Compound & Space group & Case & Theory & Remark & Result \\
\hline
Co₂GePIr₃ & Cccm, orthorhombic & - & ML-r2SCAN+rVV10 & - & predicted band gap 0.0 eV \\
Li3BiS3 & R-3 & - & ML-r2SCAN & without LO-TO splitting & highest zone-center phonon frequency 379 cm⁻¹ \\
I-4 ZnAl2Se4(001) on P4/nmm SmSF(001) & - & - & ML-r2SCAN+rVV10 with HSE06 band edges & 4f levels left out & valence offset (film less substrate) 1.1 eV \\
Ir(111) on top of B-terminated rhenium diboride-structured ReB₂(0001) & - & - & ML-r2SCAN+rVV10 & this method failed a lab check & work of separation 3.5 J/m² \\
V₅Ga₃Al & P6̄2m, hexagonal & - & ML-r2SCAN & - & plasma frequency 1.8 eV \\
Mg6Bi2Al12O27 & R3 & - & ML-r2SCAN & - & mean electron effective mass 1.4 electron masses \\
MgVO2 & P4/mmm & (210) surface & ML-r2SCAN+U & - & ionization potential 2.3 eV \\
MgPt(AlO3)2 & R-3 & - & ML-r2SCAN & - & hole mass 2.4 m_e \\
wurtzite-kesterite Ag₂ZnSiS₄(010) deposited on cubic InP(100) & - & - & ML-r2SCAN+rVV10 & this method failed a lab check & work of separation 0.7 J/m² \\
Na₃(B₁₂H₁₂)I & R3̄m, rhombohedral & - & ML-r2SCAN & - & bulk modulus 21 GPa \\
ZnSe₁₋ₓTeₓ (x = 0.375)–MgSe₁₋ₓTeₓ (x = 0.375) heterointerface, (110) orientation, at the in-plane lattice constant of InAs & - & - & ML-HSE06+SOC & this method failed a lab check & electron barrier from the first layer into the second 0.7 eV \\
As₄₂Ge₂₇Te₃₁ glass & - & - & ML-r2SCAN with HSE06's shift & a learned potential made the glass; this method failed a lab check & predicted Tauc gap 0.6 eV \\
InNdO₃ & P6₃cm, hexagonal & - & ML-r2SCAN & - & static dielectric constant 13 \\
orthorhombic YAlO₃(100) covered by cubic Sc₃InN(100) & - & - & ML-r2SCAN+rVV10 with HSE06 band edges & this method failed a lab check & electron barrier 2.4 eV \\
cubic ZnGa₂O₄(110)/orthorhombic SrN₆(011) junction & - & - & ML-r2SCAN+rVV10 with HSE06 band edges & - & valence offset (film less substrate) -0.6 eV \\
Ba3As14 & P21/c & Se on As's site, in the growth that favours it most & ML-r2SCAN+rVV10 with HSE06 band edges & further charges may be stable & formation energy with Fermi level in mid gap 1.5 eV \\
Ti₁₄Fe₇O₁₇ & C2/m, monoclinic & (131)-oriented surface & an ML model of the study of adsorption in HSE06 (starting from r2SCAN's structures) & - & adsorption energy of CO by HSE06 -2.0 eV \\
P63/mmc Ti3AlC2(0001) on I-4 BAsO4(100) & - & - & ML-r2SCAN+rVV10 with HSE06 band edges & this method failed a lab check & electron barrier 2.0 eV \\
Ca₂Cu₃InGe₄ & P4̄m2, tetragonal & (100)-oriented surface & ML-RPBE & - & adsorption energy of H by RPBE -0.2 eV \\
orthorhombic BiNbO₄(010) covered by ζ-Fe2N-type W₂C(101) & - & - & ML-r2SCAN+rVV10 with HSE06 band edges & this method failed a lab check & electron barrier 1.0 eV \\
NbCl₃ & C2/m, monoclinic & - & ML-HSE06 & - & predicted band gap 1.3 eV \\
amorphous Hf₀.₈Si₀.₂O₁.₇₁N₀.₁₉/In₂AsP stack & - & - & ML-r2SCAN with hybrid band edges & a learned potential made the glass; this method failed a lab check & electron barrier 3.1 eV \\
Zr₂Cu₂In & P4/mbm, tetragonal & (201)-oriented surface & ML-RPBE & - & adsorption energy of H by RPBE -0.9 eV \\
P21 Te2O5(001) on R-3m GaGeTe(0001) & - & - & ML-r2SCAN+rVV10 with HSE06 band edges & - & valence offset (film less substrate) -3.3 eV \\